Surrogate-model predictions

At the surrogate r²SCAN+rVV10 level, Na(100) on a LuRh<sub>2</sub>(110) substrate shows an ideal work of separation of 1.56 J/m2.
At the surrogate r²SCAN+rVV10 level, LaNi<sub>2</sub>(111) on a TmNiSb(100) substrate (remark: this method failed a lab check: work of separation) shows an ideal work of separation of 2.27 J/m2.
According to surrogate r²SCAN+rVV10, TaN(10-10) [P-6m2] on a δ-NbN(100) substrate has an ideal work of separation of 2.05 J/m2.
At the surrogate r²SCAN+rVV10 level, LiAlGe(110) on a CuInSe<sub>2</sub>(110) substrate shows an ideal work of separation of 1.53 J/m2.
At the surrogate r²SCAN+rVV10 level, I41md TaP(001) on P63/mmc Tm(10-10) shows an ideal work of separation of 3.74 J/m2.
According to surrogate r²SCAN+rVV10, Y<sub>3</sub>Ge<sub>5</sub>(001) on a LiAlSi(100) substrate (remark: this method failed a lab check: work of separation) has an ideal work of separation of 2.06 J/m2.
At the surrogate r²SCAN+rVV10 level, I4/m Ti5Se4(100) on Cmc21 Si2N2O(110) (remark: this method failed a lab check: work of separation) shows an ideal work of separation of 0.85 J/m2.
At the surrogate r²SCAN+rVV10 level, P63/mmc TiSe(10-10) on Fm-3m Ni(100) shows an ideal work of separation of 3.16 J/m2.
At the surrogate r²SCAN+rVV10 level, P3121 GeO2(10-10) on Pnma LaGaO3(110) shows an ideal work of separation of 2.35 J/m2.
According to surrogate r²SCAN+rVV10, Nb<sub>4</sub>O<sub>5</sub>(101) on a HfTe<sub>2</sub>(0001) substrate has an ideal work of separation of 1.09 J/m2.
According to surrogate r²SCAN+rVV10, NbPd<sub>3</sub>(101) on a rhombohedral Ga<sub>2</sub>O<sub>3</sub>(01-12) substrate (remark: this method failed a lab check: work of separation) has an ideal work of separation of 3.26 J/m2.
According to surrogate r²SCAN+rVV10, SrPd<sub>2</sub>(100) on a KCuO<sub>2</sub>(010) substrate (remark: this method failed a lab check: work of separation) has an ideal work of separation of 1.34 J/m2.